# Machine-learning estimates for real and hypothetical materials (not simulated directly)

ML-r²SCAN+rVV10 gives SiSnTe (space group R-3m, #166) a volume-normalized absorption cross section of a small nanosphere in water (700–1350 nm) of 3.36 μm²/μm³.